formula  space group  functional  result
rhombohedral Ir3Pt2Zr5  R3m  ML-r2SCAN  hydrostatic bulk modulus 183 GPa
LiHgI3  Pna21  ML-r²SCAN+rVV10  highest phonon frequency 287 cm-1